Surrogate-model predictions

Formula, Functional, Remark, Interfacial work of separation [J m⁻²]
hexagonal ZrB2(10-11)/orthorhombic CaCl2(110) junction, surrogate r2SCAN+rVV10, this method failed a lab check: work of separation, 0.76
hexagonal LaSeF(10-12)/cubic Ge(110) junction, surrogate r2SCAN+rVV10, -, 1.09
hexagonal BaAg5(0001)/tetragonal Nb5Si3(110) junction, surrogate r2SCAN+rVV10, -, 2.46
cubic PtAl(100)/cubic NaF(100) junction, surrogate r2SCAN+rVV10, this method failed a lab check: work of separation, 0.6
orthorhombic Ta5B6(010)/orthorhombic HfSi2(010) junction, surrogate r2SCAN+rVV10, -, 4.65
cubic LaSe(100)/D0a Cu3Al(001) junction, surrogate r2SCAN+rVV10, -, 1.65
rhombohedral PtTe(0001)/cubic PrH2(111) junction, surrogate r2SCAN+rVV10, -, 1.51
orthorhombic Y3TaO7(110)/trigonal AgScSe2(0001) junction, surrogate r2SCAN+rVV10, -, 1
CsCl-type YAg(111)/face-centered cubic Au(110) junction, surrogate r2SCAN+rVV10, -, 3.73
tetragonal Ta5Ge3(110)/brownmillerite Ca2Al2O5(010) junction, surrogate r2SCAN+rVV10, this method failed a lab check: work of separation, 2.41
inverse perovskite Ti3AlN(100)/cubic FeNi3(111) junction, surrogate r2SCAN+rVV10, -, 4.16
trigonal TiSe2(0001)/B1 TbTe(100) junction, surrogate r2SCAN+rVV10, -, 0.91
rhombohedral RbTmS2(10-11)/skutterudite IrSb3(110) junction, surrogate r2SCAN+rVV10, -, 1
trigonal ThCu2P2(0001)/tetragonal KN3(100) junction, surrogate r2SCAN+rVV10, -, 0.5
film of Cu3Au(111) on rock salt-structured LiF(001), surrogate r2SCAN+rVV10, this method failed a lab check: a work of adhesion's change between two substrates, 0.38
Pnma SrNbO3(010) on Fm-3m Pt(100), surrogate r2SCAN+rVV10, -, 3.61